Machine-learning estimates, not calculations

tetragonal Co2B(211) covered by hexagonal Ti(0001); ML-estimated r2SCAN+rVV10; separation work 5.4 J/m2
R-3c InBO3(10-14) on Pbca HfO2(001); ML-estimated r2SCAN+rVV10; separation work 1.3 J/m2
Pnma Ca2Si(001) on P4/nmm Ba2OTe(001); ML-estimated r2SCAN+rVV10; separation work 0.5 J/m2
orthorhombic SrBi2Ta2O9(100) covered by hexagonal Zr5Ge3(10-10); ML-estimated r2SCAN+rVV10 (remark: this method failed a lab check: work of separation); separation work 3.8 J/m2
orthorhombic Zr3AlN(001) covered by orthorhombic CaTi2O4(001); ML-estimated r2SCAN+rVV10; separation work 2.3 J/m2
cubic TiRe(110) covered by orthorhombic Cu2SnTe3(121); ML-estimated r2SCAN+rVV10; separation work 2.8 J/m2
cubic LaBi(100) covered by cubic Au(100); ML-estimated r2SCAN+rVV10; separation work 1.8 J/m2
tetragonal CdZnTe2(100) [zincblende (110)] covered by hexagonal TaB2(10-12); ML-estimated r2SCAN+rVV10 (remark: this method failed a lab check: work of separation); separation work 1.9 J/m2
tetragonal MnO2(100) covered by tetragonal Mo2N(001); ML-estimated r2SCAN+rVV10 (remark: this method failed a lab check: work of separation); separation work 2.8 J/m2
cubic NaI(100) covered by rhombohedral BaTiF6(11-20); ML-estimated r2SCAN+rVV10; separation work 0.2 J/m2
Hf(0001) on Ni2Si(100) (Co2Si structure); ML-estimated r2SCAN+rVV10 (remark: this method has passed no lab check, and failed one on pairs that react); ideal work of separation (W_sep) 4.3 J/m2
tetragonal Zr9S2(001) covered by cubic NbN(100); ML-estimated r2SCAN+rVV10; separation work 3.2 J/m2
orthorhombic Pd2B(101) covered by orthorhombic PtGe(001); ML-estimated r2SCAN+rVV10; separation work 2.3 J/m2
tetragonal WB(112) covered by TaN(10-10) (P-6m2); ML-estimated r2SCAN+rVV10; separation work 2.2 J/m2
hexagonal Hf3Al3C5(0001) covered by hexagonal Ta5N6(0001); ML-estimated r2SCAN+rVV10; separation work 2.6 J/m2
orthorhombic Bi2Al4O9(100) covered by cubic YPd3(110); ML-estimated r2SCAN+rVV10 (remark: this method failed a lab check: work of separation); separation work 2.4 J/m2
R-3m CuRhO2(10-14) on I4/mmm Ba2ZnN2(110); ML-estimated r2SCAN+rVV10; separation work 1.5 J/m2
P4/mmm MnIr(110) on Pm-3m TmAu(110); ML-estimated r2SCAN+rVV10; separation work 3.3 J/m2
Pm-3m TiRe(110) on P63/mmc Re(10-10); ML-estimated r2SCAN+rVV10; separation work 5.9 J/m2
Pm-3m TaIr3(110) on Pm-3m K3OI(110); ML-estimated r2SCAN+rVV10 (remark: this method failed a lab check: work of separation); separation work 0.6 J/m2
orthorhombic Ca2SnO4(010) covered by cubic ScAl3(111); ML-estimated r2SCAN+rVV10 (remark: this method failed a lab check: work of separation); separation work 2.9 J/m2
tetragonal CuAlS2(101) covered by tetragonal FeNi(101); ML-estimated r2SCAN+rVV10 (remark: this method failed a lab check: work of separation); separation work 1.7 J/m2
cubic KZnF3(110) covered by SiO2(100) (P4_12_12); ML-estimated r2SCAN+rVV10; separation work 2.2 J/m2
hexagonal Tm(10-10) covered by cubic Pt(111); ML-estimated r2SCAN+rVV10; separation work 5.3 J/m2
hexagonal MoS2(0001) covered by rhombohedral Ba3V2O8(0001); ML-estimated r2SCAN+rVV10; separation work 0.3 J/m2
Im-3m Nb(111) on Cmc21 ZrGeTe4(010); ML-estimated r2SCAN+rVV10 (remark: this method failed a lab check: work of separation); separation work 2.5 J/m2
P-62m Pd2Si(11-21) on R-3m HgIn(01-12); ML-estimated r2SCAN+rVV10; separation work 1.8 J/m2
rhombohedral CaPtF6(11-20) covered by cubic GaSb(110); ML-estimated r2SCAN+rVV10; separation work 0.7 J/m2
orthorhombic MgSiN2(100) covered by tetragonal CuMnAs(001); ML-estimated r2SCAN+rVV10 (remark: this method failed a lab check: work of separation); separation work 2 J/m2
NbN(110) covered by Sc(0001); ML-estimated r2SCAN+rVV10 (remark: this method has passed no lab check, and failed one on pairs that react); ideal work of separation (W_sep) 4.2 J/m2
cubic Tl2PtCl6(111) covered by cubic Cu(111); ML-estimated r2SCAN+rVV10 (remark: this method failed a lab check: work of separation); separation work 1.1 J/m2
Fm-3m ScB12(111) on Pm-3m TiIr3(100); ML-estimated r2SCAN+rVV10; separation work 6.2 J/m2